# A fitted model's guesses

| compound | theory | unrelaxed work of separation [J/m²] |
|---|---|---|
| TaSe2–1L-ZrSe3 interface | ML-r2SCAN+rVV10 | 0.3 |